Formula; Space group; System; Method; Remark; Result
YMg3; Fm-3m; -; ML-r²SCAN; -; electrical resistivity at 300 K 11.9 μΩ-cm
melt-quenched amorphous Te0.71Si0.16Ge0.13; -; -; ML-r2SCAN+rVV10; a learned potential made the glass; Young's modulus of elasticity 18.3 GPa
Er3GaS6 (010) surface; Cmc2_1; -; an ML model of the study of adsorption in HSE06 (starting from r2SCAN's structures); -; HSE06-calculated oxygen adsorption energy ΔE_O 0.86 eV
TlFeCO4; P4/nmm; -; ML-r2SCAN+U; without LO-TO splitting; highest-frequency Γ mode without LO–TO splitting 1397 cm-1
SnZr5N3 (110) surface; Cmmm; -; ML-r²SCAN; -; surface energy σ 1.66 J/m^2
amorphous Ta50Y30Te20 oxide; -; -; ML-r2SCAN with HSE06's shift; "a learned potential made the glass; this method failed a lab check"; predicted Eg (Tauc) 4.38 eV
Ag2InAlSe4; I-4; Sn atom occupying an In lattice site (SnIn); ML-r2SCAN+rVV10 with HSE06 band edges; further charges may be stable; (+1/0) CTL above the VBM 1.35 eV
La2O3; R32; -; ML-r²SCAN; -; predicted electronic band gap 3.92 eV
YZr2U2Si2; P6_3/mmc; -; ML-r²SCAN; -; ΔHf -0.45 eV per atom
Na3Li3V8Ni6O32; P31m; -; ML-r2SCAN+U; -; G 41.8 GPa
Mg2Y on CdS(10-10); -; -; ML-r²SCAN; -; interface energy per unit area -2.17 J/m^2
melt-quenched amorphous Mg0.58Al0.35Ti0.07Ox; -; -; ML-r²SCAN; a learned potential made the glass; energy of formation (E_form) -2.96 eV per atom
amorphous SiSrLaON (31.7 at.% Si, 2.1 at.% Sr, 1.4 at.% La, 58.9 at.% O and 5.8 at.% N); -; -; ML-r²SCAN; a learned potential made the glass; energy of formation (E_form) -2.77 eV per atom
Y0.5Bi0.5ScO3/Ba0.5Sr0.5HfO3 grown on PrScO3(001); -; -; an ML model of a dielectric-dependent hybrid with spin–orbit coupling; this method failed a lab check; band offset VBM(Y0.5Bi0.5ScO3) − VBM(Ba0.5Sr0.5HfO3) 1.35 eV
Sr2NiTeO6; I4/m; -; ML-PBEsol+U; without LO-TO splitting; highest-frequency Γ mode without LO–TO splitting 738 cm-1
TaSb3O7; P-1; -; ML-HSE06; without LO-TO splitting; highest-frequency Γ mode without LO–TO splitting 905 cm-1
CuNbO3 (021)/Si (110) heterointerface; -; -; ML-r2SCAN+rVV10 with HSE06 band edges; -; band offset VBM(CuNbO3) − VBM(Si) -1.08 eV
In; Fm-3m; dilute limit of Ir doping; ML-r²SCAN; -; enthalpy of solution from the pure element 0.55 eV
Bi; R-3m; dilute limit of Al doping; ML-r2SCAN+rVV10; -; enthalpy of solution from the pure element 0.83 eV
RaAgSF; P4/nmm; K atom occupying a Ra lattice site (KRa), in the growth environment that most promotes this defect; ML-r2SCAN with HSE06 band edges; further charges may be stable; defect formation energy at mid-gap -0.23 eV
melt-quenched amorphous Sn0.71Bi0.29Ox; -; -; ML-r²SCAN; a learned potential made the glass; static dielectric constant 17.8
ordered TaSe0.5S1.5; P-6m2; -; ML-r2SCAN+rVV10; -; G 30.5 GPa
Pb2HfTiO6; I4mm; Ti and Hf on each other's sites, charge: 0; ML-r²SCAN; -; site-exchange energy for two neighboring atoms 0.00 eV
melt-quenched amorphous Se0.42W0.31Ag0.27; -; -; ML-r²SCAN; a learned potential made the glass; static dielectric constant 18.0
Lu2Fe3Ti; R-3m; -; ML-r²SCAN; -; ΔHf -0.07 eV per atom
Ba2Cd3As2O2; P-1; -; ML-GW (G0W0 from r2SCAN); -; predicted electronic band gap 1.57 eV
amorphous Fe86P14 oxide; -; -; ML-r2SCAN with HSE06's shift; "a learned potential made the glass; this method failed a lab check"; predicted Eg (Tauc) 3.99 eV
Al0.3125Ga0.6875As0.875P0.125/AlAsSb (Sb fraction 0.0625) grown on GaAs(001); -; -; ML-HSE06 with spin–orbit coupling; this method failed a lab check; band offset VBM(Al0.3125Ga0.6875As0.875P0.125) − VBM(AlAs0.9375Sb0.0625) 0.19 eV
SeCu8 (301) surface; I4/mmm; -; an ML model of the study of adsorption in HSE06 (starting from r2SCAN+rVV10's structures); -; CO adsorption energy (HSE06) -0.85 eV
amorphous AlHfBaON (28.2 at.% Al, 8.5 at.% Hf, 8.1 at.% Ba, 30.9 at.% O and 24.3 at.% N); -; -; ML-r2SCAN with HSE06's shift; "a learned potential made the glass; this method failed a lab check"; predicted Eg (Tauc) 3.82 eV
AuSb2–Ga2AsSb (001) interface; -; -; ML-r2SCAN with HSE06 band edges; this method failed a lab check; Schottky barrier to the conduction band 0.23 eV
SiGe (Ge fraction 0.03125)/AlAs grown on GaAs(110); -; -; ML-HSE06 with spin–orbit coupling; this method failed a lab check; band offset CBM(AlAs) − CBM(Si0.96875Ge0.03125) 0.42 eV